Machine-learning estimates, not calculations

At the estimated HSE06 level, a nearest-neighbor pair of an As atom at an interstitial site and Re on the Al site in zinc-blende AlAs shows a binding energy for E_F pinned at the valence band's top of -0.27 eV.
According to ML-HSE06, a complex of H at an interstitial site and an extra C atom between lattice sites at nearest-neighbour separation in rutile TiO2 has a defect-pair binding energy for C_i(0) + H_i(+1) → C_i–H_i(+1) of 0.58 eV.
At the surrogate HSE06 level, Al on Ga's site next to Re on Ga's site in β-Ga2O3 shows a fixed-charge binding energy (q = +3) of -0.09 eV.
According to ML-estimated HSE06, Mn occupying one Hf site paired with a single Ti atom replacing Hf at nearest-neighbour distance in polar orthorhombic HfO2 (remark: shallow levels aren't counted) has a transition level above valence band (0/-1) of 2.11 eV.
At the surrogate HSE06 level, F on the O sublattice as a nearest neighbour of the In-on-Hf substitution in HfSiO4 (I41/amd) (remark: shallow levels aren't counted) shows a thermodynamic charge transition level (0/-2) from the valence band of 5.73 eV.
According to ML-estimated HSE, a pair made of a Be atom occupying a Si lattice site and a vanadium atom occupying a Si lattice site in 4H-SiC has an E_b (Be_Si[−] + vanadium_Si[0] ⇌ (Be_Si–vanadium_Si)[−], > 0 is attractive) of 1.14 eV.
According to surrogate HSE06, substitutional yttrium on the gallium sublattice paired with an extra, interstitial fluorine atom in wurtzite GaN (P63mc) has a complex binding energy for total charge +1 of 0.55 eV.
At the estimated r2SCAN level, N(i) with charge +3 in Al2O3 (θ-phase) shows a migration barrier of 1.21 eV.